Learned estimates of DFT results for materials that may not exist (not simulated directly):

When single-layer GeS contacted by Sb (0001) is calculated with ML-r²SCAN+rVV10, the unrelaxed work of separation is 0.3 J/m².
When amorphous Si59In24Hf17 oxide is calculated with ML-r2SCAN (remark: a learned potential made the glass), the static dielectric constant is 8.
We ran ML-r2SCAN on the (011) LiCu₃Sn₄Au₂ surface (Pmmm) and found that its work function is 4.2 eV.
When melt-quenched amorphous Ti₃₂Ge₅₉Si₉ is calculated with ML-r²SCAN with HSE06's shift (remark: a learned potential made the glass; this method failed a lab check), the estimated Tauc gap is 1.9 eV.
When Te vacancy in AgLuGeTe4 (I-4) is calculated with ML-HSE06 (remark: further charges may be stable), the transition level above valence band (0/-1) is 0.9 eV.
We ran ML-r2SCAN on Ba solute in Ti at 650 K and found that its free energy of segregation to grain boundaries is -0.6 eV.
We ran ML-r2SCAN on Pb3Ta on amorphous HfO2 (remark: a learned potential made the glass; this method failed a lab check) and found that its effective work function is 4.1 eV.
When SiBiP (Cc) is calculated with ML-r²SCAN+rVV10, the plasma frequency is 5.0 eV.
When HfH₂TeO₆ (Pc) is calculated with ML-r2SCAN, the static permittivity is 12.
We ran ML-PBEsol on the (0001) Hf₃Y₂C surface (P6₃/mmc) and found that its surface energy is 1.4 J/m2.
We ran ML-r2SCAN on Ba3Zn2Bi5Au50 (Pmmm) and found that its energy of formation is -0.2 eV/atom.
When Mg₂Al (Cmcm) is calculated with ML-r2SCAN, the plasma frequency is 7.9 eV.
We ran ML-r2SCAN on the (102) surface of MgGa2GeP4 (I-42m) (from the bulk band edges) and found that its ionization energy is 5.6 eV.
We ran ML-r2SCAN on Hf₄GeSb₇ (Pm) and found that its shear modulus is 59 GPa.
We ran ML-HSE06+SOC on Ge/Hg0.25Zn0.375Cd0.1875Mg0.1875Se on InP(001) (remark: this method failed a lab check) and found that its electron barrier from the first layer into the second is -0.1 eV.
We ran ML-r²SCAN with HSE06's shift on amorphous Sb13Se75S12 (remark: a learned potential made the glass; this method failed a lab check) and found that its estimated Tauc gap is 1.3 eV.
When single-layer ZrS₃ contacted by graphite is calculated with ML-r²SCAN+rVV10 with HSE06 band edges (remark: this method failed a lab check), the electron barrier is 0.2 eV.
When SrHfGeO₅ (C2/c) is calculated with ML-r2SCAN (remark: without LO-TO splitting), the top optical phonon is 862 cm-1.
We ran ML-r²SCAN with HSE06 band edges on Cd_{Mn} in Mn₂CdGeS₄ (Pmn2₁) (at the chemical potential limit most favorable to the defect) (remark: further charges may be stable) and found that its formation energy with Fermi level in mid gap is 0.1 eV.
When the (011) surface of Ni2SbO4 (Pbam) is calculated with ML-r²SCAN+rVV10, the surface energy is 0.8 J/m2.
When neutral V_{Li} in LiGa₂Ge₂ (I-42d) (Li-rich regime) is calculated with ML-r2SCAN, the defect formation energy is 1.4 eV.
We ran an ML model of a dielectric-dependent hybrid+SOC on the CaSnO₃/Ca₀.₅Pb₀.₅Sn₀.₂₅Ti₀.₇₅O₃ heterojunction, coherently strained to (001)-oriented PbTiO₃ (remark: this method failed a lab check) and found that its hole barrier from the first layer into the second is -1.9 eV.
When In0.3125Ga0.6875As0.75Sb0.25/AlP0.25Sb0.75 on Zn0.125Cd0.875Se(001) is calculated with ML-HSE06+SOC (remark: this method failed a lab check), the electron barrier from the first layer into the second is 0.8 eV.
When Ba2LaYPd4 (Pmm2) is calculated with ML-r2SCAN, the energy of formation is -0.7 eV/atom.